# Surrogate-model predictions for possibly hypothetical materials (not calculations)

Q: What does ML-r²SCAN+U give for potassium peroxodicarbonate (KCO₃) in P1?
A: The valence-band hole effective mass is 14.9 mₑ.

Q: What does ML-r²SCAN+rVV10 give for CsKIn2S4 in P-4?
A: The valence-band hole effective mass is 1.65 mₑ.

Q: What does ML-DFT-r2SCAN give for Tl₃HSe₂O₈ in Pc?
A: The valence-band hole effective mass is 3.3 mₑ.

Task: estimate the ML-r²SCAN+rVV10 result for K₂BeSe₂ in Ibam.
Answer: valence-band hole effective mass 1.74 mₑ

Q: What does ML-r²SCAN+U give for Na₉MgV₁₁O₂₉ in C2/m?
A: The valence-band hole effective mass is 10.4 mₑ.

Q: What does ML-r²SCAN+rVV10, averaged at 300 K give for HgGa₂Te₂ in P6̄m2?
A: The mean hole effective mass mh* is 0.35 mₑ.

Task: estimate the ML-r²SCAN+U result for Sr₄CaPuFe₂F₂₀ in R3̄m.
Answer: valence-band hole effective mass 25.3 mₑ

Q: What does ML-r²SCAN+rVV10 give for RbPbBrCl₂ in P2₁/c?
A: The valence-band hole effective mass is 0.61 mₑ.

Task: estimate the ML-r²SCAN+rVV10 result for Cr₃Se₂Br₁₀ in P6₃/mcm.
Answer: valence-band hole effective mass 7.5 mₑ

Q: What does ML-r²SCAN+rVV10 give for Cs₂ThBr₄F₂ in C2/m?
A: The valence-band hole effective mass is 2.27 mₑ.

Q: What does ML-r²SCAN+rVV10 give for Bi(OH)2Cl in P21/m?
A: The valence-band hole effective mass is 1.57 mₑ.

Task: estimate the ML-r²SCAN+rVV10 result for Nb₃Ag₄PSe₂S₁₂ in Cmm2.
Answer: valence-band hole effective mass 1.71 mₑ

Task: estimate the ML-DFT-r2SCAN result for ZnPtO₃ in Pmma.
Answer: valence-band hole effective mass 1.82 mₑ

Task: estimate the ML-DFT-r2SCAN result for LiMgPaTe₄ in Imma.
Answer: valence-band hole effective mass 0.98 mₑ

Q: What does ML-r²SCAN+rVV10 give for Sr2ScF7 in P21/c?
A: The valence-band hole effective mass is 21.7 mₑ.

Q: What does ML-r²SCAN+rVV10 give for CuKPtCl₆ in P3̄1c?
A: The valence-band hole effective mass is 16.3 mₑ.

Q: What does ML-DFT-r2SCAN give for Sc2Ga3N5 in P63/mmc?
A: The valence-band hole effective mass is 1.09 mₑ.

Task: estimate the ML-DFT-r2SCAN result for cesium tetrafluoridobromate(III) (CsBrF₄) in I4/mcm.
Answer: valence-band hole effective mass 27.2 mₑ

Task: estimate the ML-r²SCAN+rVV10 result for CaH₃₇C₃₆Cl₃O₃ in Cc.
Answer: valence-band hole effective mass 13.5 mₑ

Task: estimate the ML-r²SCAN+rVV10 result for C16H16Cl2GaBrO3 in P-1.
Answer: valence-band hole effective mass 10.4 mₑ

Q: What does ML-DFT-r2SCAN give for Zr3TiO8 in I-42m?
A: The valence-band hole effective mass is 2.27 mₑ.

Task: estimate the ML-DFT-r2SCAN result for GeP₂N₄ in Cmm2.
Answer: valence-band hole effective mass 1.78 mₑ

Task: estimate the ML-r²SCAN+rVV10 result for Ba₂CaGeTe₄ in P2₁.
Answer: valence-band hole effective mass 1.25 mₑ

Q: What does ML-r²SCAN+U give for La₂CoPtO₆ in P2₁/c?
A: The valence-band hole effective mass is 2.31 mₑ.